Calculated results with some random noise added

compound, space group, system, theory, binding energy (positive if they attract) (Ti_Si(0) + v_C(-2) → Ti_Si–v_C(-2)) [eV]
4H-SiC, P63mc, Ti on Si's site next to a vacancy of C, approximate HSE06, 2.82